Machine-learning estimates, not calculations

1. C15 YNi2(111)/trigonal Li2CeP2(0001) interface: estimated r2SCAN+rVV10 (remark: this method failed a lab check: work of separation) work of separation W_sep 1.86 J m⁻²
2. Fm-3m Ca(100) on Fm-3m Ba2MgWO6(110): estimated r2SCAN+rVV10 (remark: this method failed a lab check: work of separation) work of separation W_sep 1.58 J m⁻²
3. Pm-3m SrTl(110) on I4mm Pb2ZrTiO6(100) [perovskite (110)]: estimated r2SCAN+rVV10 (remark: this method failed a lab check: work of separation) work of separation W_sep 1.94 J m⁻²
4. trigonal Ti3O(10-10)/fcc Pb(100) interface: estimated r2SCAN+rVV10 work of separation W_sep 2.3 J m⁻²